Predictions of a model fitted to DFT (not first-principles results).

At the ML-r2SCAN+rVV10 level, the francium aluminum telluride FrAl₅Te₈ (I4̄m2) (temperature: 300) shows a mean lattice thermal conductivity with one isotope of each element at 300 K by the Boltzmann equation in r2SCAN of 1.5 W/(m K).

According to ML-r²SCAN, Fe₄GeO₈ (R3m) has a mean lattice thermal conductivity with one isotope of each element at 300 K by the Boltzmann equation in r2SCAN of 11 W/(m K).

At the ML-r2SCAN+rVV10 level, Be₂TeO (P4̄m2) (temperature: 300) shows a mean lattice thermal conductivity with one isotope of each element at 300 K by the Boltzmann equation in r2SCAN of 45 W/(m K).

According to ML-r2SCAN+U, the copper magnesium oxide CuMgO₂ (R3̄m) (T = 300 K) has an isotopically pure lattice thermal conductivity of 25 W/(m K).

At the ML-r2SCAN+rVV10 level, the sodium palladium telluride Na₂PdTe₂ (Cmc2₁) (T = 300 K) shows an isotopically pure lattice thermal conductivity of 1.0 W/(m K).

At the ML-r²SCAN level, the barium ruthenium vanadium oxide BaRuV₂O₈ (C2/m) (T = 300 K) shows an isotopically pure lattice thermal conductivity of 2.1 W/(m K).

At the ML-r²SCAN level, Ba6Y2Al4O15 (P2/c) (at 300 K) shows an isotopically pure lattice thermal conductivity of 1.4 W/(m K).

At the ML-r²SCAN level, the copper silver phosphide Cu₃AgP₈ (P1) (T = 300 K) shows an isotopically pure lattice thermal conductivity of 1.3 W/(m K).